amorphous Hf0.79La0.15Y0.06O0.81N0.72 was studied in ML-r2SCAN with HSE06's shift (remark: a learned potential made the glass; this method failed a lab check), where its predicted Eg (Tauc) equals 3.26 eV.
Within ML-r2SCAN with HSE06's shift, amorphous Se51Te33Ge16 (remark: a learned potential made the glass; this method failed a lab check) is found to have a predicted Eg (Tauc) of 1.07 eV.
amorphous HfO2/Ta2O5-doped La2O3 (14.8 mol% HfO2 and 7.4 mol% Ta2O5) was studied in ML-r2SCAN with HSE06's shift (remark: a learned potential made the glass; this method failed a lab check), where its predicted Eg (Tauc) equals 4.99 eV.
Within ML-r2SCAN with HSE06's shift, amorphous Ti68Te32 oxide (remark: a learned potential made the glass; this method failed a lab check) is found to have a predicted Eg (Tauc) of 3.68 eV.
Within ML-r2SCAN with HSE06's shift, Hf82B18 glass (remark: a learned potential made the glass; this method failed a lab check) is found to have a predicted Eg (Tauc) of 2.71 eV.
amorphous Ga0.67B0.33O0.96N0.36 was studied in ML-r2SCAN with HSE06's shift (remark: a learned potential made the glass; this method failed a lab check), where its predicted Eg (Tauc) equals 3.77 eV.
amorphous Ge49Ba26Si25 oxide was studied in ML-r2SCAN with HSE06's shift (remark: a learned potential made the glass; this method failed a lab check), where its predicted Eg (Tauc) equals 4.92 eV.
amorphous SrO-B2O3-Al2O3 (22.5 mol% B2O3 and 9.9 mol% Al2O3, balance SrO) was studied in ML-r2SCAN with HSE06's shift (remark: a learned potential made the glass; this method failed a lab check), where its predicted Eg (Tauc) equals 5.50 eV.
amorphous P2O5-doped ZrO2 (24.2 mol% P2O5) was studied in ML-r2SCAN with HSE06's shift (remark: a learned potential made the glass; this method failed a lab check), where its predicted Eg (Tauc) equals 5.46 eV.
amorphous Nb0.74Si0.26O0.95N0.95 was studied in ML-r2SCAN with HSE06's shift (remark: a learned potential made the glass; this method failed a lab check), where its predicted Eg (Tauc) equals 3.02 eV.
Within ML-r2SCAN with HSE06's shift, amorphous Hf0.79Sr0.21O0.82N0.65 (remark: a learned potential made the glass; this method failed a lab check) is found to have a predicted Eg (Tauc) of 3.35 eV.
Within ML-r2SCAN with HSE06's shift, amorphous Ti0.67Lu0.33O0.73N0.73 (remark: a learned potential made the glass; this method failed a lab check) is found to have a predicted Eg (Tauc) of 3.04 eV.
Within ML-r2SCAN with HSE06's shift, amorphous Ga12Sn9S74Te5 (remark: a learned potential made the glass; this method failed a lab check) is found to have a predicted Eg (Tauc) of 1.31 eV.
amorphous Sb33Te59Se8 was studied in ML-r2SCAN with HSE06's shift (remark: a learned potential made the glass; this method failed a lab check), where its predicted Eg (Tauc) equals 0.64 eV.
Within ML-r2SCAN with HSE06's shift, amorphous Si61Ba18Na17Ga4 oxide (remark: a learned potential made the glass; this method failed a lab check) is found to have a predicted Eg (Tauc) of 5.88 eV.
amorphous Zr0.91Ti0.09O2 was studied in ML-r2SCAN with HSE06's shift (remark: a learned potential made the glass; this method failed a lab check), where its predicted Eg (Tauc) equals 4.60 eV.
amorphous Al2O3-MgO-Nb2O5 (36.1 mol% MgO and 4.1 mol% Nb2O5, balance Al2O3) was studied in ML-r2SCAN with HSE06's shift (remark: a learned potential made the glass; this method failed a lab check), where its predicted Eg (Tauc) equals 4.77 eV.
Within ML-r2SCAN with HSE06's shift, amorphous Al85Mo15 oxide (remark: a learned potential made the glass; this method failed a lab check) is found to have a predicted Eg (Tauc) of 4.02 eV.
Within ML-r2SCAN with HSE06's shift, amorphous Al53Fe31Ni16 oxide (remark: a learned potential made the glass; this method failed a lab check) is found to have a predicted Eg (Tauc) of 4.09 eV.
Within ML-r2SCAN with HSE06's shift, amorphous B2O3-SiO2 (40 mol% SiO2, balance B2O3) (remark: a learned potential made the glass; this method failed a lab check) is found to have a predicted Eg (Tauc) of 8.05 eV.
Within ML-r2SCAN with HSE06's shift, amorphous In2O3-ZnO-WO3 (37.8 mol% ZnO and 4.7 mol% WO3, balance In2O3) (remark: a learned potential made the glass; this method failed a lab check) is found to have a predicted Eg (Tauc) of 2.16 eV.
amorphous SiO2-B2O3-GeO2-BaO (17.9 mol% GeO2, 15.6 mol% BaO and 11.7 mol% B2O3, balance SiO2) was studied in ML-r2SCAN with HSE06's shift (remark: a learned potential made the glass; this method failed a lab check), where its predicted Eg (Tauc) equals 5.97 eV.
Within ML-r2SCAN with HSE06's shift, amorphous Se64Ge29Sb7 (remark: a learned potential made the glass; this method failed a lab check) is found to have a predicted Eg (Tauc) of 1.54 eV.
Within ML-r2SCAN with HSE06's shift, amorphous S31Te30Se23As16 (remark: a learned potential made the glass; this method failed a lab check) is found to have a predicted Eg (Tauc) of 0.99 eV.
Within ML-r2SCAN with HSE06's shift, amorphous B67Ba33 oxynitride with 48% N (remark: a learned potential made the glass; this method failed a lab check) is found to have a predicted Eg (Tauc) of 4.19 eV.
Within ML-r2SCAN with HSE06's shift, amorphous Ge94Al6 oxynitride with 90% N (remark: a learned potential made the glass; this method failed a lab check) is found to have a predicted Eg (Tauc) of 3.16 eV.
Within ML-r2SCAN with HSE06's shift, amorphous ZrO2/In2O3/ZnO-doped SiO2 (11.5 mol% ZrO2, 4.7 mol% In2O3 and 3.1 mol% ZnO) (remark: a learned potential made the glass; this method failed a lab check) is found to have a predicted Eg (Tauc) of 5.68 eV.
amorphous Si50Se26Ge24 was studied in ML-r2SCAN with HSE06's shift (remark: a learned potential made the glass; this method failed a lab check), where its predicted Eg (Tauc) equals 1.13 eV.
Within ML-r2SCAN with HSE06's shift, amorphous Si0.64Al0.36O0.54N0.85 (remark: a learned potential made the glass; this method failed a lab check) is found to have a predicted Eg (Tauc) of 4.95 eV.
amorphous Te60Se28Sn12 was studied in ML-r2SCAN with HSE06's shift (remark: a learned potential made the glass; this method failed a lab check), where its predicted Eg (Tauc) equals 0.54 eV.
amorphous Se72S11Ga10As7 was studied in ML-r2SCAN with HSE06's shift (remark: a learned potential made the glass; this method failed a lab check), where its predicted Eg (Tauc) equals 1.41 eV.
amorphous La0.7Sr0.3O0.58N0.51 was studied in ML-r2SCAN with HSE06's shift (remark: a learned potential made the glass; this method failed a lab check), where its predicted Eg (Tauc) equals 2.52 eV.